A fitted model's guesses for possibly hypothetical materials (not first-principles results)

Compound, Space group, Theory, E_f [eV atom⁻¹]
Pd2PtAlAu4, P4/mmm, ML-r2SCAN meta-GGA, -0.3